Formula & Method & Remark & Work of separation [J/m²] \\
\hline
bilayer CoNiSe4 & ML-r2SCAN+rVV10 & this method failed a lab check & 0.69 \\